Please note that all values here are machine-learned estimates of the indicated method's results, not actual calculations or measurements. Some random noise has been added.

The table lists the ML-estimated HSE06 capture energy (drop in energy on adding one neutral interstitial to the neutral cluster) for the Zr_i defect attached to a cluster of three N substituted next to a vacancy in germanium as 4.2 eV.
At the ML-estimated r2SCAN+rVV10 level, the work of separation (relaxed, with the impurity staying on whichever surface gives the lower energy) for a film of La(111) on TiN(001) (rock salt structure) with B at a dose of 9.0e14 cm^-2 at the interface (remark: this method has passed no lab check, and failed one on pairs that react) is 2.2 J/m2.
Our ML-estimated r2SCAN estimate of the best-site segregation energy (interface minus semiconductor interior) for an interstitial F atom in the interfacial region of ZrSi2 (C49)/Si(110) (remark: an idealized interface) is about -2.0 eV.
The short answer is that the ML-estimated r2SCAN+rVV10 relaxed separation energy per unit area for a layer of TiN(001) on a substrate of ZrO2(210) (polar orthorhombic hafnia structure) with an amount of O equivalent to 0.38 ML sandwiched between them (remark: this method failed a lab check: a work of adhesion's change between two substrates) is 1.0 J/m2.
For the amorphous Y0.9Hf0.1O1.55/SiGe3(001) heterointerface hosting a substitutional As atom (remark: an idealized interface; a learned potential made the glass), the ML-estimated r2SCAN minimum segregation energy (interface minus semiconductor interior, at the most favourable site) is -0.2 eV.
Within the ML-estimated r2SCAN approximation, the separation energy per unit area (after relaxation, impurity kept on the side that minimizes the energy) for the Cu(111)-on-ZnTiO3(0001) (ilmenite structure) interface carrying an amount of C equivalent to 0.54 ML (remark: not checked against measurements) takes the value 0.21 J/m2.
Note that the ML-estimated HSE06 neutral binding energy (referenced to the two isolated neutral defects, positive if pairing is favoured) for the 1NN complex of a single F atom replacing Ge with S at a site normally held by Ge in SiGe, ordered as zinc blende (the real alloy is random) is 1.56 eV.
The predicted relaxed film-substrate work of separation for Nb-ended NbB2(0001) (aluminium diboride structure) coated with Pb(111), with O at a dose of 1.2e15 cm^-2 at the boundary (remark: this method has passed no lab check, and failed one on pairs that react), using ML-estimated r2SCAN+rVV10, is 0.7 J/m2.
Note on a layer of Cd(0001) on a substrate of litharge-type SnO(001) with 1.0e15 atoms/cm² of B sandwiched between them (remark: not checked against measurements): relaxed separation work with ML-estimated r2SCAN is about 0.4 J/m².
Modelling an extra Co atom between lattice sites as a nearest neighbour of an extra Pd atom between lattice sites in zinc-blende ZnTe with ML-estimated HSE06, one finds that the binding energy (drop in energy from two distant neutral defects to one neutral pair) is about 0.99 eV.
Entry for one Al atom in an interstitial position at the interface of Si(110) with an overlayer of ZrSi (FeB type) (remark: an idealized interface): ML-estimated r2SCAN segregation energy per dopant atom = -1.8 eV.
